Surrogate-model predictions

Task: estimate the estimated r2SCAN+rVV10 result for the HfTe₂(0001)/Ag₂BaS₂(101̄1) interface (remark: this method failed a lab check: work of separation).
Answer: interfacial work of separation 0.41 J/m²

Q: What does estimated r2SCAN+rVV10 give for the hexagonal Co(0001)/HfB₂(112̄0) interface?
A: The interfacial work of separation is 4.2 J/m².

Task: estimate the estimated r2SCAN+rVV10 result for the ZrSiS(001)/cubic CsPbBr₃(110) interface (remark: this method failed a lab check: work of separation).
Answer: interfacial work of separation 0.25 J/m²

Task: estimate the estimated r2SCAN+rVV10 result for the P₂O₅(100)/LiZnP(110) interface.
Answer: interfacial work of separation 0.47 J/m²

Q: What does estimated r2SCAN+rVV10 give for the HfSi(110)/TaRuSb(110) interface (remark: this method failed a lab check: work of separation)?
A: The interfacial work of separation is 2.78 J/m².

Q: What does estimated r2SCAN+rVV10 give for the MoSe₂(0001)/AgGaS₂(101) interface?
A: The interfacial work of separation is 0.32 J/m².

Q: What does estimated r2SCAN+rVV10 give for Co(0001) on a HfGeO₄(001) (scheelite type) substrate (remark: this method failed a lab check: a work of adhesion's change between two substrates)?
A: The interfacial work of separation is 1.23 J/m².

Q: What does estimated r2SCAN+rVV10 give for the Mo₃Si(100)/V₃B₄(001) interface?
A: The interfacial work of separation is 5.05 J/m².

Task: estimate the estimated r2SCAN+rVV10 result for V(110) on a Ti-terminated Ti₂AlN(0001) (211 MAX type) substrate (remark: this method has passed no lab check, and failed one on pairs that react).
Answer: interfacial work of separation 5.11 J/m²

Q: What does estimated r2SCAN+rVV10 give for the PtAl(110)/NbGe₂(101̄0) interface?
A: The interfacial work of separation is 3.39 J/m².

Task: estimate the estimated r2SCAN+rVV10 result for I-43d Y2C3(100) on Fdd2 Sr3As4(110) (remark: this method failed a lab check: work of separation).
Answer: interfacial work of separation 1.34 J/m²

Task: estimate the estimated r2SCAN+rVV10 result for the NbSe₂(0001)/KH(100) interface (remark: this method failed a lab check: work of separation).
Answer: interfacial work of separation 0.44 J/m²

Task: estimate the estimated r2SCAN+rVV10 result for the Pb(100)/V₃Si(100) interface.
Answer: interfacial work of separation 2.17 J/m²

Q: What does estimated r2SCAN+rVV10 give for Al(111) on CoSi2(110) (fluorite structure) (remark: this method has passed no lab check, and failed one on pairs that react)?
A: The interfacial work of separation is 2.58 J/m².

Q: What does estimated r2SCAN+rVV10 give for the NbGa₃(001)/TaSb₂(001) interface?
A: The interfacial work of separation is 2.91 J/m².

Task: estimate the estimated r2SCAN+rVV10 result for the ZrSi(001)/Ti₂GaN(0001) interface.
Answer: interfacial work of separation 3.93 J/m²

Task: estimate the estimated r2SCAN+rVV10 result for the CuTe(001)/Nb₂O₅(001) interface (remark: this method failed a lab check: work of separation).
Answer: interfacial work of separation 0.25 J/m²

Task: estimate the estimated r2SCAN+rVV10 result for the Ir(100)/LuMg(100) interface.
Answer: interfacial work of separation 5.37 J/m²

Task: estimate the estimated r2SCAN+rVV10 result for the Ca₃PN(100)/Sr₄P₂O(001) interface.
Answer: interfacial work of separation 1.01 J/m²

Q: What does estimated r2SCAN+rVV10 give for the MgSe₂(100)/PbClF(001) interface?
A: The interfacial work of separation is 0.25 J/m².

Task: estimate the estimated r2SCAN+rVV10 result for the Ni(110)/Rh(111) interface.
Answer: interfacial work of separation 4.2 J/m²

Q: What does estimated r2SCAN+rVV10 give for the YB₁₂(111)/bcc W(111) interface?
A: The interfacial work of separation is 5.41 J/m².

Task: estimate the estimated r2SCAN+rVV10 result for the Ca(100)/V₃B₂(201) interface.
Answer: interfacial work of separation 2.03 J/m²

Q: What does estimated r2SCAN+rVV10 give for the LaNi₂(110)/CoSi₂(110) interface?
A: The interfacial work of separation is 3.59 J/m².

Q: What does estimated r2SCAN+rVV10 give for R-3m B6P(01-12) on Pbcm CaNb2O4(010)?
A: The interfacial work of separation is 1.31 J/m².

Q: What does estimated r2SCAN+rVV10 give for the FeCo(110)/Hf(101̄0) interface?
A: The interfacial work of separation is 4.32 J/m².

Q: What does estimated r2SCAN+rVV10 give for P63/mmc V2AlC(0001) on P-3m1 Co2AlSi2(0001)?
A: The interfacial work of separation is 4.51 J/m².

Q: What does estimated r2SCAN+rVV10 give for P-6m2 NbN(10-10) on Fm-3m NiO(100) (remark: this method failed a lab check: work of separation)?
A: The interfacial work of separation is 2.49 J/m².

Task: estimate the estimated r2SCAN+rVV10 result for the Pt₂Si(100)/AgCu₂PS₄(010) interface (remark: this method failed a lab check: work of separation).
Answer: interfacial work of separation 1.2 J/m²

Task: estimate the estimated r2SCAN+rVV10 result for the Ti₅Te₄(110)/ZrCoBi(110) interface (remark: this method failed a lab check: work of separation).
Answer: interfacial work of separation 1.32 J/m²

Q: What does estimated r2SCAN+rVV10 give for Im-3m Na(110) on Cmcm Pd3S(001)?
A: The interfacial work of separation is 1.71 J/m².

Task: estimate the estimated r2SCAN+rVV10 result for the bcc W(110)/HfN(100) interface.
Answer: interfacial work of separation 3.67 J/m²